About these data: all values are estimated by a machine-learned model of the named method and are neither calculated nor measured. Some random noise has been added.

When Ga occupying one Ge site at the Ge(001) face beneath a layer of Mo3Si (remark: an idealized interface) is treated with ML-estimated r2SCAN, the interface segregation energy (lowest-energy interface site minus semiconductor bulk site) is -0.43 eV.
Here the segregation energy (final minus initial energy as the dopant leaves the semiconductor interior for the best interface site) for a single Hf interstitial at an interface site in the HfGe2/Si(001) stack (remark: an idealized interface) is given by ML-estimated r2SCAN as -2.18 eV.
The predicted segregation energy per atom (most stable interface position minus a position inside the semiconductor) for a single F interstitial at the junction of Mo3Si (A15) and Si(111) (remark: an idealized interface), using ML-estimated r2SCAN, is -0.37 eV.
In this work, the work of separation for an interface holding S at a coverage of 1/2 ML between Rh(111) and antifluorite-type Li2O(111) (remark: this method failed a lab check: a work of adhesion's change between two substrates) at the ML-estimated r2SCAN+rVV10 level is about 0.4 J/m2.
ML-estimated HSE06 | a pair of adjacent defects in diamond comprising the Mo interstitial and Sb on the C sublattice | neutral-pair binding energy (positive when the pair is more stable than its separate neutral parts) | 1.0 eV
Modelling a layer of Ag(111) on a substrate of Mo5Si3(101) (W5Si3 structure) with 8.7e14 atoms/cm² of Cl sandwiched between them (remark: not checked against measurements) with ML-estimated r2SCAN, one finds that the work of separation (relaxed separated slabs minus the joined interface, per unit area, with the impurity on its preferred side) is 0.4 J/m².
For the defect in Si made by adding one C atom in an interstitial position to a cluster of two N substituted next to a vacancy, the capture energy (drop in energy on adding one neutral interstitial to the neutral cluster) at the ML-estimated HSE06 level of theory is 2.33 eV.
For the neutral-state binding energy for SiGe containing the Li_i defect and the La-on-Ge substitution as nearest neighbours, the ML-estimated HSE06 value is 1.79 eV.
The impurity-modified work of separation that ML-estimated r2SCAN assigns to Ag(001) deposited over 5.1e14 H atoms per square centimetre on In2O3(0001) (corundum structure) (remark: not checked against measurements) is about 0.0 J/m2.
The ML-estimated HSE06 number for the neutral-pair binding energy (positive when the pair is more stable than its separate neutral parts) of a defect pair in hexagonal La2O3 with C at an interstitial site next to one Ti atom in an interstitial position is about 3.9 eV.
ML-estimated r2SCAN puts the segregation energy (final minus initial energy as the dopant leaves the semiconductor interior for the best interface site) for the N_i defect at the interface of Si(001) with an overlayer of amorphous Ho2Si2O7 (remark: an idealized interface; a learned potential made the glass) at 0.4 eV.
The ML-estimated HSE06 functional places the pair binding energy (neutral charge states, negative if unbound) for Be occupying one Ge site and the Ba_Ge substitutional defect in adjacent positions in the germanium lattice at about 1.1 eV.
ML-estimated HSE06 predicts the binding energy of the added interstitial for the Be4V complex in Ge (Fd-3m) with an extra Fe atom between lattice sites attached (remark: all defects neutral) to be about 2.2 eV.
Turning to a substitutional Co atom next to a substitutional Cd atom in silicon, the ML-estimated HSE06 binding energy (cost of moving the two defects far apart, all species neutral) amounts to 0.51 eV.
Question: For Pt(111) bonded to MgO(110) (rock salt structure) with N impurities at 1.1e15 cm⁻² in between (remark: not checked against measurements), what is the relaxed separation energy per unit area in ML-estimated r2SCAN? Answer: 0.12 J/m2.
For reference, the ML-estimated r2SCAN bulk-to-interface transfer energy (dopant energy at the best interface site minus that in the semiconductor) for the amorphous Zr0.9Y0.1O1.95/Si(001) interface with Ge substituting for Si (remark: an idealized interface; a learned potential made the glass) is -0.2 eV.
The ML-estimated r2SCAN number for the dopant segregation energy (best interface site relative to the semiconductor interior, negative if the interface is preferred) of the B_i defect at an interface site in the W/SiGe(110) stack (remark: an idealized interface) is -3.46 eV.
